## Bi₁₄Sn₁₂Al₇La₃Se₆ (space group P6₃/mmc, no. 194)
ML-r²SCAN results
real relative permittivity (n² − k²) at 633 nm: 11

## Rh2MgFe2 (space group Fddd)
ML-r²SCAN results
dielectric loss factor ε″ at 633 nm wavelength: 26

## C₁₄H₃₈N₈NiO₁₂ (space group P1̄, no. 2)
ML-r2SCAN+rVV10 results
estimated ∂Eg/∂(ln V): 1.4 eV

## iron gallium selenide (FeGa₂Se₄) (space group P3̄m1, no. 164)
ML-r2SCAN+rVV10 results
maximum ωLO(Γ): 299 cm-1

## K2PuFe3Cu2O8 (space group P21/c)
ML-r2SCAN+U and HSE06 results
birefringence δ: 0.25

## Sr₆Ag₅Sn intermetallic (space group Immm, no. 71)
ML-r²SCAN results
optical reflectivity R at 450 nm: 45 %

## Cs4Hg3MgIn4Te12 (space group C2/c)
ML-r²SCAN results
atomisation energy per atom: 2.5 eV per atom

## Fe(NH₃)₂C₂S₄ (space group C2/c, no. 15)
ML-r2SCAN+U+rVV10 results
Debye temperature from the mean phonon frequency: 1773 K

## N3In2Sn2 (space group Immm)
ML-r²SCAN results
elastic modulus c44: 43 GPa

## Sr3La2SnAu18 (space group Pbca)
ML-r²SCAN results
optical reflectivity R at 650 nm: 63 %

## platinum selenide (PtSe₃) (space group Cmcm, no. 63)
ML-r2SCAN+rVV10 results
wavelength of the reflectance dip: 551 nm

## K2CdSb(SeH)Se3 (space group P-1)
ML-r2SCAN+rVV10 and r2SCAN results
electron effective mass including polaronic renormalisation: 1.2 m0

## CuLi₅O₂S (space group P4/mmm, no. 123)
ML-r²SCAN results
strongest infrared line wavenumber: 524 cm-1

## SrCo₁₂Bi₆ intermetallic (space group P4/nmm, no. 129)
ML-r²SCAN results
largest frequency gap in the phonon band structure: 15 cm-1

## RhPd4Ag5 (space group P-6m2)
ML-r²SCAN results
maximum plasma frequency: 5.8 eV

## strontium zinc selenide (Sr₄ZnSe₅) (space group I4/m, no. 87)
ML-HSE results
estimated minimum direct band gap: 2.6 eV